Machine-learning estimates, not calculations

ML-predicted HSE06 predicts that vanadium in an interstitial position next to Be in an interstitial position in beta-silicon carbide has a binding energy E_b ((Be_i–vanadium_i)^4+ formed from Be_i^2+ + vanadium_i^2+, energy released on pairing) of -1.33 eV.